Compound, Theory, Remark, Ec − EF at the interface [eV]
V3Ir on AlN(000-1), ML-r²SCAN with HSE06 band edges, this method failed a lab check, 2.38
MgLa in contact with AlP(001), ML-r²SCAN with HSE06 band edges, this method failed a lab check, 0.24
NbSn2 on AlGaN2(000-1), ML-r²SCAN with HSE06 band edges, this method failed a lab check, 2.45
TaPd3 in contact with AlGaAs2(001), ML-r²SCAN with HSE06 band edges, this method failed a lab check, 0.93
TaPt3 in contact with SiGe(001), ML-r²SCAN with HSE06 band edges, this method failed a lab check, 0.75
YIn in contact with GaSb(110), ML-r²SCAN with HSE06 band edges, this method failed a lab check, 0.24
PtTe on diamond(111), ML-r²SCAN with HSE06 band edges, this method failed a lab check, 4.03
Cu2Sb in contact with 6H-SiC(000-1), ML-r²SCAN with HSE06 band edges, this method failed a lab check, 1.65
CoSn2 in contact with AlN(0001), ML-r²SCAN with HSE06 band edges, this method failed a lab check, 1.98
LuB2 on SiGe(110), ML-r²SCAN with HSE06 band edges, this method failed a lab check, 0.66
"ScPd3 in contact with Si(111), with interfacial Ag", ML-r²SCAN with HSE06 band edges, this method failed a lab check, 0.59
TaC in contact with AlN(0001), ML-r²SCAN with HSE06 band edges, this method failed a lab check, 1.99